{"compound": "melt-quenched amorphous Te₃₃Ta₂.₁O₅₁.₉N₁₃", "method": "an ML model of a learned potential", "volumetric mass density [g/cc]": 4.9}
{"compound": "Y₂NiRhGa₄", "space_group": "Amm2, no. 38", "system": "(115) surface", "method": "ML-DFT (r2SCAN)", "surface energy σ [J/m^2]": 1.4}
{"compound": "P-3m1 SrZn2P2(0001) on P3221 SiO2(10-10)", "method": "ML-r2SCAN+rVV10 with HSE06 band edges", "VBM of SrZn₂P₂ relative to SiO₂ [eV]": 3.6}
{"compound": "cubic LaNi₂(111) on a monoclinic Y₂SiO₅(111̄) substrate", "method": "ML-r2SCAN+rVV10", "remark": "this method failed a lab check", "work per unit area to separate the interface into two free surfaces [J/m^2]": 1.5}